Task: estimate the ML model of the study of a defect (r²SCAN+rVV10, against HSE06's band edges) result for an interstitial H atom (H$_\text{i}$) in tungsten diselenide [P6$_3$/mmc] (remark: further charges may be stable).
Answer: defect formation energy at mid-gap under the most favorable growth conditions 1.71 eV

Task: estimate the ML-HSE06 result for PdBaNaH$_3$ [Ima2].
Answer: predicted bandgap 2.02 eV

Task: estimate the ML-r²SCAN result for La2Co9Al [Cmmm].
Answer: incompressibility 116 GPa

Task: estimate the ML-HSE06+SOC result for the InGaP (In content 87.5%)/GaAs interface, (001) orientation, at the in-plane lattice constant of In$_{0.375}$Al$_{0.625}$As (remark: this method failed a lab check).
Answer: barrier height for holes going from In$_{0.875}$Ga$_{0.125}$P to GaAs -0.54 eV

Task: estimate the ML-r²SCAN result for Co$_3$Ag$_7$GePd$_{12}$ [Imm2].
Answer: average linear thermal expansion coefficient at room temperature 15.0 ×10⁻⁶ K⁻¹

Task: estimate the ML-r²SCAN result for Y3NiZn2 [P4/mmm].
Answer: predicted bandgap 0.00 eV

Q: What does ML-r²SCAN+rVV10 with HSE06 band edges give for LaAsTe (100) with a BaHBr (001) overlayer, lattice match 2?
A: The barrier height for holes going from BaHBr to LaAsTe is -3.19 eV.

Task: estimate the ML-r²SCAN+rVV10 with HSE06 band edges result for P6/mmm ZrB2(10-11) on I-4 ZnGa2Se4(100) (remark: this method failed a lab check).
Answer: n-type Schottky barrier 1.20 eV

Q: What does ML-r²SCAN with HSE06 band edges give for interstitial O in Nb2O5 [C2/m] (in the growth that favours it most) (remark: further charges may be stable)?
A: The formation energy with the Fermi level at midgap is 1.59 eV.

Q: What does ML-r²SCAN+rVV10 give for the Ti$_2$AlN (0001)/SrF$_2$ (111) interface (remark: this method failed a lab check)?
A: The separation work is 0.86 J/m2.

Task: estimate the ML-HSE06+SOC result for the AlGaN (Al content 18.75%)/In$_{0.1875}$Al$_{0.5}$Ga$_{0.3125}$N interface, (0001) orientation, at the in-plane lattice constant of In$_{0.1875}$Al$_{0.8125}$N (remark: this method failed a lab check).
Answer: barrier height for holes going from Al$_{0.1875}$Ga$_{0.8125}$N to In$_{0.1875}$Al$_{0.5}$Ga$_{0.3125}$N -0.01 eV

Task: estimate the ML-HSE06+SOC result for the ZnSe/SiGe (Ge content 28.125%) interface, (001) orientation, at the in-plane lattice constant of GaP (remark: this method failed a lab check).
Answer: barrier height for holes going from ZnSe to Si$_{0.71875}$Ge$_{0.28125}$ -0.80 eV

Task: estimate the ML-r²SCAN result for ZnIr (1 0 0) [Pm$\bar{3}$m].
Answer: surface energy γ 2.24 J/m2

Q: What does ML-HSE06+SOC give for the InAlP (In content 50%)/In$_{0.25}$Al$_{0.125}$Ga$_{0.625}$As interface, (001) orientation, at the in-plane lattice constant of GaAs (remark: this method failed a lab check)?
A: The barrier height for electrons going from In$_{0.5}$Al$_{0.5}$P to In$_{0.25}$Al$_{0.125}$Ga$_{0.625}$As is -0.24 eV.

Q: What does ML-r²SCAN with HSE06 band edges give for an interstitial H atom (H$_\text{i}$) in magnesium aluminate [Fd$\bar{3}$m] (at the defect's most favorable μ limit) (remark: further charges may be stable)?
A: The formation energy with the Fermi level at midgap is 2.14 eV.

Q: What does ML-r²SCAN+rVV10 give for a film of K (110) on rhombohedral trifluoride-type AlF$_3$ (10$\bar{1}$0) (remark: this method failed a lab check)?
A: The ideal work of separation (W$_{sep}$) is 0.59 J/m2.

Task: estimate the ML-RPBE result for Al$_2$Pd$_3$Mn (0 0 1) [Pnma].
Answer: *OH adsorption energy ΔE from RPBE -0.75 eV

Task: estimate the ML-r²SCAN result for the (001) surface of Ca7CdZr12O32 [Cm].
Answer: surface energy γ 0.90 J/m2

Q: What does ML-r²SCAN give for Cu2PdO4 [C2/m]?
A: The shear elastic modulus is 41.5 GPa.

Task: estimate the ML-r²SCAN with HSE06 band edges result for a Sr-on-As antisite (Sr$_\text{As}$) in AgSrAsS$_3$ [P2$_1$/m] (at the defect's most favorable μ limit) (remark: further charges may be stable).
Answer: formation energy with the Fermi level at midgap 0.62 eV

Q: What does ML-r²SCAN give for Ga$_5$Pt$_3$Ca$_2$ (0 3 1) [Ibam]?
A: The workfunction is 3.84 eV.

Q: What does ML-r²SCAN+rVV10 with HSE06 band edges give for monoclinic MoTe$_2$ (001) on ZrOS (110) (remark: this method failed a lab check)?
A: The n-type Schottky barrier is 1.55 eV.

Q: What does ML-RPBE give for IrPrB (0 0 1) [P4/nmm]?
A: The N adsorption energy (RPBE) is -1.50 eV.

Q: What does ML-HSE06 give for Mg$_3$Si$_6$P$_8$ (1 0 0) [P4$_3$32] (from the bulk band edges)?
A: The VBM depth below vacuum is 5.92 eV.

Q: What does ML-r²SCAN give for Ru$_3$V$_4$N [Pmmm]?
A: The plasma frequency is 3.99 eV.

Q: What does ML-r²SCAN give for SnAgY [P6$_3$mc]?
A: The room-temperature resistivity is 30.8 μΩ cm.

Task: estimate the ML-r²SCAN result for RhB$_2$ [P6/mmm].
Answer: ΔE$_f$ -0.04 eV per atom

Q: What does ML-HSEsol give for Ru2CuMgSi2 [C2] (remark: without LO-TO splitting)?
A: The highest-frequency Γ mode without LO–TO splitting is 455 1/cm.

Q: What does ML-r²SCAN with HSE06 band edges give for the RhBi/H-terminated diamond (111) interface (remark: this method failed a lab check)?
A: The n-type Schottky barrier is 4.81 eV.

Q: What does ML-r²SCAN give for a neutral vanadium monovacancy (v$_\text{V}$) in V$_{41}$Si$_{23}$ [P422] (at the V-rich extreme)?
A: The ΔE$_f$ is 0.59 eV.

Q: What does ML-r²SCAN give for H$_{40}$C$_{28}$SN$_2$O$_9$ [P2$_1$]?
A: The shear elastic modulus is 4.9 GPa.

Q: What does ML-r²SCAN+rVV10 with HSE06 band edges give for Cu$_2$GeTe$_3$ (101) on ZnSb$_2$O$_6$ (100) (remark: this method failed a lab check)?
A: The n-type Schottky barrier is -0.26 eV.